formula; space group; theory; interband contribution to ε2 at 3 eV
tetragonal ordered Ba0.5Sr0.5YZrZn; P-4, No. 81; ML-r2SCAN; 9.5
tetragonal Ho2Al3Fe27OsS6; I4mm, No. 107; ML-r2SCAN; 13.8
tetragonal Sr-Pd-Au compound Sr5PdAu2; I4/mcm, No. 140; ML-r2SCAN; 3.40
cubic Mn-Mo-Cr compound MnMo2Cr; F-43m, No. 216; ML-r2SCAN; 26.5
orthorhombic ordered Hf0.5Zr0.5Rh; Amm2, No. 38; ML-r2SCAN; 16.2
monoclinic Sc-Pt-Sn compound Sc2PtSn2; C2/m, No. 12; ML-r2SCAN; 13.8
orthorhombic Ba-Ni-Ga compound BaNi2Ga3; Cmcm, No. 63; ML-r2SCAN; 12.1
tetragonal Ca-Y-In compound CaY3In2; P4/mmm, No. 123; ML-r2SCAN; 9.7
YTiZnIr; F-43m; ML-r2SCAN; 12.7
orthorhombic Sr-Ir-Pd-In compound Sr2IrPdIn4; Amm2, No. 38; ML-r2SCAN; 11.5
hexagonal Y-Ni-Ga compound YNi2Ga9; P6/mmm, No. 191; ML-r2SCAN; 17.3
orthorhombic ordered CaMg0.25Cd0.75Au4; Amm2, No. 38; ML-r2SCAN; 6.33